These calculated values have been blurred a little, so none is exact

According to approximate HSE06, the Sc-on-Hf substitution adjacent to substitutional La on the Hf site in ferroelectric orthorhombic HfO2 (remark: the host may rearrange around La_Hf–Sc_Hf(+2); the host may rearrange around La_Hf(+2); the host may rearrange around Sc_Hf(+1)) has a binding energy (positive if they attract) (Fermi level at the host's own trapped hole's level) of 1.08 eV.
At the approximate HSE06 level, the P_Si-N_i pair in 4H-SiC (remark: N_i can rearrange into a lower defect) shows a neutral complex dissociation energy of 2.18 eV.
At the approximate HSE06 level, substitutional Be on the Ga site paired with a single Sn atom replacing Ga at nearest-neighbour distance in zinc-blende GaAs shows a binding energy when E_F lies at the conduction band's bottom of 0.25 eV.
At the approximate HSE06 level, Au substituting for Si as a nearest neighbour of Bi occupying one Si site in diamond cubic Si (space group Fd-3m) shows a complex binding energy for total charge -1 of 0.83 eV.
According to approximate HSE06, a vacancy of Al next to interstitial H in w-AlN (remark: v_Al can rearrange into a lower defect) has a stabilization energy of the pair in v_Al(-1) + H_i(+1) → v_Al–H_i(0) of 3.82 eV.
At the approximate HSE06 level, C substituting for Ga paired with substitutional C on the Ga sublattice in wurtzite GaN shows a binding energy for C_Ga(+1) + C_Ga(+1) → C_Ga–C_Ga(+2) of 0.84 eV.
At the approximate HSE06 level, substitutional Sn on the C sublattice beside O on the C site in C (space group Fd-3m) shows an energy lowering upon pairing, O_C(+1) + Sn_C(0) → O_C–Sn_C(+1) of 3.23 eV.
According to approximate HSE06, Ge at a Si site beside C in place of one O atom in quartz (SiO2) (space group P3221) (remark: C_O–Ge_Si(+3) can rearrange into a lower defect; C_O–Ge_Si(+3) has rearranged away from the named sites; C_O–Ge_Si(+3) may not be converged; C_O–Ge_Si can rearrange into a lower defect; the host may rearrange around C_O–Ge_Si(+3)) has a reaction energy gain for C_O(+2) + Ge_Si(0) + h⁺ → C_O–Ge_Si(+3) of 1.67 eV.
At the approximate HSE06 level, Al substituting for Ti next to a N atom occupying an O site in anatase TiO2 shows a binding energy associated with Al_Ti(-1) + N_O(+5) → Al_Ti–N_O(+4) of 1.46 eV.
According to approximate HSE06, Ca substituting for Ga and Si occupying one Ga site on neighbouring sites in β-Ga2O3 has a binding energy (positive if they attract) (Ca_Ga(0) + Si_Ga(+1) → Ca_Ga–Si_Ga(+1)) of 0.31 eV.
According to approximate HSE06, a complex of the tin vacancy and a H_i interstitial in rutile SnO2 (remark: v_Sn–H_i(+1) can rearrange into a lower defect; the host may rearrange around v_Sn–H_i(+1); v_Sn–H_i can rearrange into a lower defect; v_Sn(0) can rearrange into a lower defect; the host may rearrange around v_Sn(0); v_Sn can rearrange into a lower defect) has a binding energy for v_Sn(0) + H_i(+1) → v_Sn–H_i(+1) of 1.76 eV.
At the approximate HSE06 level, the H_i-H_i complex in CaF2 (space group Fm-3m) shows a binding energy of the complex formed via H_i(-1) + H_i(+1) → H_i–H_i(0) of 3.9 eV.
At the approximate HSE06 level, a complex of substitutional Na on the Cd site and substitutional Cl on the Te site at nearest-neighbour separation in cubic CdTe shows an energy released by the reaction Cl_Te(+1) + Na_Cd(-1) → Cl_Te–Na_Cd(0) of 0.88 eV.
According to approximate HSE06, the Ge_In-Zr_In pair in bixbyite In2O3 has a defect-pair binding energy for Ge_In(+1) + Zr_In(+1) → Ge_In–Zr_In(+2) of -0.34 eV.
At the approximate HSE06 level, the Li_Zn substitutional defect immediately neighbouring a vacancy on the Ga sublattice in crystalline InGaZnO4, with Ga and Zn ordered in rows (remark: Li_Zn–v_Ga(0) can rearrange into a lower defect; Li_Zn–v_Ga can rearrange into a lower defect; the host may rearrange around v_Ga(0); v_Ga can rearrange into a lower defect) shows a charge-conserving binding energy for Li_Zn(0) + v_Ga(0) → Li_Zn–v_Ga(0) of 1.58 eV.
According to approximate HSE06, a vacancy on the tungsten site beside an O_Se substitution in 2H-WSe2 has a neutral complex dissociation energy of 0.56 eV.